1. Tl₂Hg₂SnCl₈ (No. 14): ML-r2SCAN+U+rVV10 electron effective mass for density of states calculations 1.18 m₀
2. Na₂ScAlS₄ (No. 10): ML-r2SCAN+rVV10 electron effective mass for density of states calculations 1.07 m₀
3. Ag2MgSnTe4 (I-4): ML-r2SCAN+rVV10 electron effective mass for density of states calculations 0.116 m₀
4. Sr₂YAuSe₅ (No. 36): ML-r2SCAN+rVV10 electron effective mass for density of states calculations 0.56 m₀
5. RbNa₂Ag₃S₂ (No. 166): ML-r2SCAN+rVV10 electron effective mass for density of states calculations 0.52 m₀
6. Al₂In₃GaSe₆ (No. 2): ML-r2SCAN+rVV10 electron effective mass for density of states calculations 0.77 m₀
7. Rb₆Zn₂O₅ (No. 12): ML-r2SCAN meta-GGA electron effective mass for density of states calculations 0.41 m₀
8. Na2CuHf2O6 (Fdd2): ML-r2SCAN meta-GGA electron effective mass for density of states calculations 11.0 m₀
9. BaNi₃Mo₂W₆O₂₈ (No. 9): ML-r2SCAN+U electron effective mass for density of states calculations 7.3 m₀
10. CaWF₅ (No. 15): ML-r2SCAN+U electron effective mass for density of states calculations 0.68 m₀
11. RbLaZnSe3 (Cmcm): ML-r2SCAN+rVV10 electron effective mass for density of states calculations 0.37 m₀
12. VON (P21/m): ML-r2SCAN meta-GGA electron effective mass for density of states calculations 2.54 m₀
13. Rb₂Na₄Co₂O₅ (No. 9): ML-r2SCAN+U electron effective mass for density of states calculations 0.48 m₀
14. PbCaMnBr₆ (No. 163): ML-r2SCAN+U+rVV10 electron effective mass for density of states calculations 3.1 m₀
15. HfH₆N₂OS (No. 14): ML-r2SCAN+rVV10 electron effective mass for density of states calculations 3.3 m₀
16. Sr₂UO₂N₂ (No. 139): ML-r2SCAN meta-GGA electron effective mass for density of states calculations 11.9 m₀
17. Mg2InPN4 (Pmn21): ML-r2SCAN meta-GGA electron effective mass for density of states calculations 0.31 m₀
18. Ba2SnO2Se2 (C2/m): ML-r2SCAN meta-GGA electron effective mass for density of states calculations 0.67 m₀
19. Cs5BrF4 (C2/m): ML-r2SCAN+rVV10 electron effective mass for density of states calculations 0.48 m₀
20. Rb₂TiAs₂ (No. 72): ML-r2SCAN+rVV10 electron effective mass for density of states calculations 3.3 m₀
21. Sr₂BeZnSb₂Br₂ (No. 166): ML-r2SCAN+rVV10 electron effective mass for density of states calculations 0.57 m₀
22. C16H10Cu3N7S3 (P1): ML-r2SCAN+rVV10 electron effective mass for density of states calculations 6.2 m₀
23. K₂PuPdS₄ (No. 10): ML-r2SCAN+rVV10 electron effective mass for density of states calculations 6.2 m₀
24. AcCo₄O₈ (No. 12): ML-r2SCAN+U electron effective mass for density of states calculations 9.1 m₀
25. Cr₄Mo₂O₁₃ (No. 1): ML-r2SCAN+U electron effective mass for density of states calculations 8.8 m₀
26. Tl2ScNpCl8 (P2/m): ML-r2SCAN+rVV10 electron effective mass for density of states calculations 11.3 m₀
27. LaAgSe₂ (No. 19): ML-r2SCAN meta-GGA electron effective mass for density of states calculations 2.29 m₀
28. Si₂GeSb₂Se₉ (No. 4): ML-r2SCAN+rVV10 electron effective mass for density of states calculations 1.44 m₀
29. N23H16 (P-1): ML-r2SCAN+rVV10 electron effective mass for density of states calculations 10.9 m₀
30. C₆H₈RaP₆O₈ (No. 2): ML-r2SCAN+rVV10 electron effective mass for density of states calculations 4.6 m₀
31. CeZnRhN₃ (No. 11): ML-r2SCAN meta-GGA electron effective mass for density of states calculations 8.1 m₀
32. K₂BeBr₄ (No. 139): ML-r2SCAN+U+rVV10 electron effective mass for density of states calculations 0.38 m₀